Machine-learning estimates, not calculations

With ML-estimated r²SCAN+rVV10, we obtain for the rhombohedral Bi(0001)/tetragonal MnPt(001) interface a work per unit area to separate the interface into two free surfaces of 1.7 J/m^2. With ML-estimated r²SCAN+rVV10, we obtain for the cubic Fe(110)/tetragonal BaSrTi2O6(100) [perovskite (110)] interface (remark: this method failed a lab check: work of separation) a work per unit area to separate the interface into two free surfaces of 1.6 J/m^2. Calculations on the cubic LaH2(110)/tetragonal V3S(100) interface with ML-estimated r²SCAN+rVV10 yield a work per unit area to separate the interface into two free surfaces of 1.9 J/m^2. Calculations on the hexagonal WSe2(0001)/cubic BP(111)A interface with ML-estimated r²SCAN+rVV10 yield a work per unit area to separate the interface into two free surfaces of 0.7 J/m^2. Calculations on Pd(111) on Nb2C(0001) (anti-CdI2 structure) with ML-estimated r²SCAN+rVV10 (remark: this method has passed no lab check, and failed one on pairs that react) yield a reversible work per unit area to separate the interface into two free surfaces of 5.4 J/m^2. Calculations on the cubic TiC(100)/tetragonal PrOBr(001) interface with ML-estimated r²SCAN+rVV10 (remark: this method failed a lab check: work of separation) yield a work per unit area to separate the interface into two free surfaces of 0.3 J/m^2. Calculations on Pm-3m TiRu(100) on I4/m Ti4O5(001) with ML-estimated r²SCAN+rVV10 yield a work per unit area to separate the interface into two free surfaces of 3.5 J/m^2. Calculations on the hexagonal ScB2(0001)/tetragonal Fe2B(101) interface with ML-estimated r²SCAN+rVV10 yield a work per unit area to separate the interface into two free surfaces of 4.9 J/m^2. Calculations on Cmcm YGe3(010) on P21/c NdSe2(100) with ML-estimated r²SCAN+rVV10 (remark: this method failed a lab check: work of separation) yield a work per unit area to separate the interface into two free surfaces of 1.4 J/m^2. Calculations on the orthorhombic MoP2(010)/tetragonal ZrS(001) interface with ML-estimated r²SCAN+rVV10 yield a work per unit area to separate the interface into two free surfaces of 1 J/m^2. Calculations on the orthorhombic MgSiN2(010)/cubic Ca2Ta2O7(100) interface with ML-estimated r²SCAN+rVV10 yield a work per unit area to separate the interface into two free surfaces of 1.5 J/m^2. With ML-estimated r²SCAN+rVV10, we obtain for Pm-3m NdCd(111) on Fm-3m HfO2(111) (remark: this method failed a lab check: work of separation) a work per unit area to separate the interface into two free surfaces of 1.3 J/m^2. Calculations on the orthorhombic Y3Ge5(011)/cubic MgAl2O4(100) interface with ML-estimated r²SCAN+rVV10 (remark: this method failed a lab check: work of separation) yield a work per unit area to separate the interface into two free surfaces of 2 J/m^2. Calculations on Fm-3m ZrN(100) on Fm-3m YSe(100) with ML-estimated r²SCAN+rVV10 yield a work per unit area to separate the interface into two free surfaces of 0.9 J/m^2. With ML-estimated r²SCAN+rVV10, we obtain for the tetragonal NbP(101)/cubic Li2Se(110) interface (remark: this method failed a lab check: work of separation) a work per unit area to separate the interface into two free surfaces of 1.2 J/m^2. With ML-estimated r²SCAN+rVV10, we obtain for the cubic SrO(100)/orthorhombic Ca2Ge(001) interface a work per unit area to separate the interface into two free surfaces of 0.8 J/m^2. Calculations on the tetragonal MoO2(001)/hexagonal Nb3Se4(11-20) interface with ML-estimated r²SCAN+rVV10 yield a work per unit area to separate the interface into two free surfaces of 1.1 J/m^2. With ML-estimated r²SCAN+rVV10, we obtain for the cubic Li(110)/hexagonal V2GaC(0001) interface a work per unit area to separate the interface into two free surfaces of 2.1 J/m^2. With ML-estimated r²SCAN+rVV10, we obtain for the cubic HgF2(110)/tetragonal TlAlF4(001) interface a work per unit area to separate the interface into two free surfaces of 0.4 J/m^2. With ML-estimated r²SCAN+rVV10, we obtain for P63/mmc Cd(0001) on Pm-3n Mo3Ga(111) a work per unit area to separate the interface into two free surfaces of 2.5 J/m^2. Calculations on Cmcm CaTi2O4(001) on P213 OsSi(100) with ML-estimated r²SCAN+rVV10 (remark: this method failed a lab check: work of separation) yield a work per unit area to separate the interface into two free surfaces of 2.4 J/m^2. Calculations on P4/mbm Nb3B2(100) on Pm-3m YPd3(100) with ML-estimated r²SCAN+rVV10 yield a work per unit area to separate the interface into two free surfaces of 4.2 J/m^2. With ML-estimated r²SCAN+rVV10, we obtain for the trigonal SiTe2(01-11)/cubic Sc3InN(110) interface a work per unit area to separate the interface into two free surfaces of 2.1 J/m^2. Calculations on I4/mcm Co2B(110) on Fm-3m ZrO2(111) with ML-estimated r²SCAN+rVV10 (remark: this method failed a lab check: work of separation) yield a work per unit area to separate the interface into two free surfaces of 1.9 J/m^2. With ML-estimated r²SCAN+rVV10, we obtain for Fm-3m Al(110) on P63/mmc Ti(10-11) a work per unit area to separate the interface into two free surfaces of 3.7 J/m^2. Calculations on P-6m2 TaN(10-10) on P63mc CdBr2(0001) [4H polytype] with ML-estimated r²SCAN+rVV10 (remark: this method failed a lab check: work of separation) yield a work per unit area to separate the interface into two free surfaces of 0.2 J/m^2. Calculations on the tetragonal CuBSe2(101)/monoclinic HfZrO4(102) [ferroelectric hafnia (210)] interface with ML-estimated r²SCAN+rVV10 yield a work per unit area to separate the interface into two free surfaces of 1.2 J/m^2. With ML-estimated r²SCAN+rVV10, we obtain for Pnma Cr3C2(001) on Pm-3m FeCo(110) a work per unit area to separate the interface into two free surfaces of 4.8 J/m^2. With ML-estimated r²SCAN+rVV10, we obtain for TiAl(101) on WSi2(001) (molybdenum disilicide structure) (remark: this method has passed no lab check, and failed one on pairs that react) a reversible work per unit area to separate the interface into two free surfaces of 3.6 J/m^2. With ML-estimated r²SCAN+rVV10, we obtain for P6/mmm MgB2(10-11) on Pnnm PtGe2(010) a work per unit area to separate the interface into two free surfaces of 1.9 J/m^2. With ML-estimated r²SCAN+rVV10, we obtain for the orthorhombic CuSe2(101)/cubic ThP(100) interface a work per unit area to separate the interface into two free surfaces of 1.8 J/m^2. Calculations on the tetragonal Zr3Si(100)/cubic HfMo2(100) interface with ML-estimated r²SCAN+rVV10 yield a work per unit area to separate the interface into two free surfaces of 4.5 J/m^2.